Approximate values: calculated results with some random noise added.

For the (0 0 1) in-plane migration barrier for Ru migration by the interstitial mechanism in SiC (P63mc, 4H, charge +2), the approximate r2SCAN value is about 3.24 eV.
System: migration of the Zn interstitial in bulk 2H-molybdenum disulphide (P6₃/mmc, No. 194, doubly positive); functional: approximate HSE06; (0 0 1) in-plane migration barrier: about 0.93 eV.
Here the (0 0 1) in-plane migration barrier for migration of the Zn interstitial in bulk 2H-tungsten disulfide (P6₃/mmc, No. 194, doubly positive) is given by approximate r2SCAN as 1.1 eV.
We consider Zn migration by the interstitial mechanism in YOF (R-3m, rhombohedral, charge 0), for which the approximate r2SCAN (0 0 1) in-plane migration barrier is about 0.8 eV.
Next is migration of the Sn_Ti–V_Ti pair in rock salt titanium nitride (Fm-3m, No. 225), where approximate r2SCAN puts the energy barrier for three-dimensional migration at 3.82 eV.
We consider Al migration by the interstitial mechanism in ZnTe (F-43m, zinc-blende, charge +1), for which the approximate r2SCAN energy barrier for three-dimensional migration is about 1.21 eV.
Using approximate r2SCAN, we find that the (0 0 1) in-plane migration barrier for P migration by the vacancy mechanism in AlN (P63mc, wurtzite, on N's site, paired with a vacancy of N, charge +1) is about 4.69 eV.
In this work, the barrier to migration in the [0 1 0] direction for C migration by the vacancy mechanism in Al2O3 (C2/m, θ-phase, on O's site, paired with a vacancy of O, charge 0) (remark: r2SCAN's barrier changed by +0.39 eV from the smaller supercell to the larger, so it may not be converged in the cell's size) at the approximate HSE06 level is 3.8 eV.
Based on approximate HSE06, the (0 0 1) in-plane migration barrier for migration of the Mn interstitial in tetragonal tin monoxide (P4/nmm, No. 129, doubly positive, unpaired electrons: 5) is estimated at 0.9 eV.
With approximate HSE06, the energy barrier for three-dimensional migration for Ca migration by the interstitial mechanism in GaSb (F-43m, zinc-blende, charge +2) is about 1.39 eV.
Modelling migration of the Cu interstitial in rock salt magnesium oxide (Fm-3m, No. 225, singly positive) with approximate r2SCAN, one finds that the energy barrier for three-dimensional migration is about 0.19 eV.
Going by approximate r2SCAN, the barrier to migration in the [0 0 1] direction for migration of the Mo interstitial in zircon-type ZrSiO₄ (I4₁/amd, No. 141, net charge +6) should be 1.1 eV.
